Estimated by a model fitted to DFT

Calculations on the O-Mg pair (O(i)–Mg(C)) in 4H-SiC with ML-HSE06 yield a binding energy (positive if they attract) (Mg_C(-2) + O_i(0) → Mg_C–O_i(-2)) of 0.86 eV.
With estimated HSE06, we obtain for the Se-O pair (Se(O)–O(Hf)) in ferroelectric orthorhombic HfO2 a binding energy (positive if they attract) (Fermi level at the conduction band's bottom) of 1.71 eV.
With ML-estimated HSE06, we obtain for P on Sn's site next to W on Sn's site in rutile SnO2 in P42/mnm a binding energy (positive if they attract) (P_Sn(+1) + W_Sn(0) → P_Sn–W_Sn(+1)) of 0.25 eV.
With ML-predicted HSE06, we obtain for Ag on Zn's site next to Be on Zn's site in InGaZnO4 in P2/m (an ordered alloy) a binding energy (positive if they attract) (Ag_Zn(0) + Be_Zn(0) → Ag_Zn–Be_Zn(0)) of 0.29 eV.